Surrogate-model predictions

## YPd3(111) [Pm-3m]/Pd(111) [Fm-3m] junction
estimated r2SCAN+rVV10 results
work of interfacial separation: 3.53 J/m^2

## MgAu(100) [Pm-3m]/ZrRu(110) [Pm-3m] junction
estimated r2SCAN+rVV10 results
work of interfacial separation: 2.93 J/m^2

## Li(100) [Im-3m]/CuAu3(111) [Pm-3m] junction
estimated r2SCAN+rVV10 results
work of interfacial separation: 2.3 J/m^2

## Ir(111) [Fm-3m]/CuS(0001) [P63/mmc] junction
estimated r2SCAN+rVV10 results
work of interfacial separation: 2.24 J/m^2

## RbHoS2(0001) [R-3m]/BaTiO3(100) [Amm2] junction
estimated r2SCAN+rVV10 results
work of interfacial separation: 0.47 J/m^2

## Ge2Sb2Te5(0001) [P-3m1]/NaRhO2(10-14) [R-3m] junction
estimated r2SCAN+rVV10 results
work of interfacial separation: 0.66 J/m^2

## CoGa(110) [Pm-3m]/Ni3Sn4(100) [C2/m] junction
estimated r2SCAN+rVV10 results
work of interfacial separation: 2.78 J/m^2

## GaAs(100) [F-43m]/SiSe2(110) [Ibam] junction
estimated r2SCAN+rVV10 results
work of interfacial separation: 0.34 J/m^2

## Co(10-10) [P63/mmc]/RbTmO2(10-14) [R-3m] junction
estimated r2SCAN+rVV10 results
remark: this method failed a lab check: work of separation
work of interfacial separation: 1.07 J/m^2

## Pbam Ru5Si3(110) on Pm-3m Pd3Sn(110)
estimated r2SCAN+rVV10 results
work of interfacial separation: 4.19 J/m^2

## MoSi2(110) [I4/mmm]/RbTmS2(10-14) [R-3m] junction
estimated r2SCAN+rVV10 results
remark: this method failed a lab check: work of separation
work of interfacial separation: 1.12 J/m^2

## Ca(001)/WO2(100)
estimated r2SCAN+rVV10 results
remark: this method has passed no lab check, and failed one on pairs that react
work of separation (WoS): 2.15 J/m^2

## Co2MnSn(100) [Fm-3m]/V2GaC(0001) [P63/mmc] junction
estimated r2SCAN+rVV10 results
work of interfacial separation: 5.19 J/m^2

## NbGe2(10-10) [P6222]/ZrTe3(10-1) [P21/m] junction
estimated r2SCAN+rVV10 results
work of interfacial separation: 1.56 J/m^2

## Ni2In3(0001) [P-3m1]/YCuS2(001) [Pnma] junction
estimated r2SCAN+rVV10 results
remark: this method failed a lab check: work of separation
work of interfacial separation: 0.8 J/m^2

## Mo3Te4(10-11) [R-3]/BaHBr(001) [P4/nmm] junction
estimated r2SCAN+rVV10 results
remark: this method failed a lab check: work of separation
work of interfacial separation: 0.28 J/m^2

## Pnma InSbS3(001) on P4/nmm BiOCl(001)
estimated r2SCAN+rVV10 results
work of interfacial separation: 0.18 J/m^2

## I4/mmm NbGa3(101) on Fm-3m Pd(100)
estimated r2SCAN+rVV10 results
work of interfacial separation: 3.94 J/m^2

## TiSe2(0001) [P-3m1]/AgCuS(010) [Cmcm] junction
estimated r2SCAN+rVV10 results
remark: this method failed a lab check: work of separation
work of interfacial separation: 0.24 J/m^2

## Rh(110) [Fm-3m]/SiO2(10-10) [P3221] junction
estimated r2SCAN+rVV10 results
remark: this method failed a lab check: work of separation
work of interfacial separation: 2.5 J/m^2

## Fd-3m ScNi2(111) on Pm-3n W(111)
estimated r2SCAN+rVV10 results
work of interfacial separation: 5.14 J/m^2

## TiAl(101) [P4/mmm]/CaS(100) [Fm-3m] junction
estimated r2SCAN+rVV10 results
remark: this method failed a lab check: work of separation
work of interfacial separation: 0.86 J/m^2

## Pm-3m SrTl(100) on R3m ZrCl2(0001)
estimated r2SCAN+rVV10 results
remark: this method failed a lab check: work of separation
work of interfacial separation: 0.54 J/m^2

## NiAl(110)/WO2(100)
estimated r2SCAN+rVV10 results
remark: this method has passed no lab check, and failed one on pairs that react
work of separation (WoS): 1.68 J/m^2

## Ta2GaC(0001) [P63/mmc]/LaCrO3(001) [Pnma] junction
estimated r2SCAN+rVV10 results
remark: this method failed a lab check: work of separation
work of interfacial separation: 3.17 J/m^2

## Pm-3n Nb3Pt(110) on P3221 SiO2(10-10)
estimated r2SCAN+rVV10 results
remark: this method failed a lab check: work of separation
work of interfacial separation: 3.32 J/m^2

## P4/mmm MnAl(201) on Pm-3n Nb3Pt(100)
estimated r2SCAN+rVV10 results
work of interfacial separation: 3.91 J/m^2

## Fm-3m HfC(100) on I-42d ZnSnSb2(100)
estimated r2SCAN+rVV10 results
remark: this method failed a lab check: work of separation
work of interfacial separation: 0.94 J/m^2

## P63/mmc Hf2S(0001) on Fd-3m YIr2(100)
estimated r2SCAN+rVV10 results
work of interfacial separation: 4.54 J/m^2

## HfMo2(100) [Fd-3m]/LaAlO3(01-12) [R-3c] junction
estimated r2SCAN+rVV10 results
remark: this method failed a lab check: work of separation
work of interfacial separation: 2.81 J/m^2

## Cu3Au(111)/YB-terminated YB2(11−21)
estimated r2SCAN+rVV10 results
remark: this method has passed no lab check, and failed one on pairs that react
work of separation (WoS): 2.79 J/m^2

## MgCu2(111) [Fd-3m]/AuSn4(001) [Ccce] junction
estimated r2SCAN+rVV10 results
work of interfacial separation: 2 J/m^2